orthorhombic PdSe2(001)/tetragonal Sn(101) junction, lattice match 4 by ML-r2SCAN+rVV10 (remark: this method failed a lab check) → work of separation 0.62 J/m²
P3SbTe6 (space group P21/m) by ML-r²SCAN → electronic permittivity by r2SCAN 20.9
Cu(001)–LaOBr(001) (matlockite type) interface by ML-r2SCAN+rVV10 with HSE06 band edges → electron barrier 1.31 eV
amorphous Ge0.78Sr0.22O1.78 by ML-r²SCAN (remark: a learned potential made the glass) → formation energy -2.31 eV/atom
amorphous S0.66As0.24Te0.06Al0.04 by an ML model of a learned potential → density 2.92 g/cm³
interface of Y0.5Bi0.5Sc0.75Lu0.25O3 with BiAlxSc1−xO3 (x = 0.25), (001) orientation, at the in-plane lattice constant of AgTaO3 by an ML model of a dielectric-dependent hybrid with spin–orbit coupling (remark: this method failed a lab check) → electron barrier from the first layer into the second -0.91 eV
Li4Ca4Cu2Sn3O14 (space group P21/m), interstitial Sn by ML-HSE06 (remark: further charges may be stable) → transition level above valence band (+1/0) 2.75 eV
GeHf8Se32Te7 (space group C2/m) by ML-r2SCAN+rVV10 (remark: without LO-TO splitting) → top optical phonon 247 cm-1
cubic ZnGa2O4(100)/hexagonal K3P(10-10) heterointerface by ML-r2SCAN+rVV10 with HSE06 band edges → valence offset (film less substrate) -3.63 eV
amorphous Ti0.8La0.2O1.9 by ML-r2SCAN+rVV10 (remark: a learned potential made the glass) → density 4.54 g/cm³
P6322 CaTa4O11(11-20) on C2/m Ga2O3(100) by ML-r2SCAN+rVV10 with HSE06 band edges → valence offset (film less substrate) 0.33 eV
AlAs3Co2Cs6Sb6 (space group P21/m) by ML-r2SCAN+rVV10 → energy of formation -0.45 eV/atom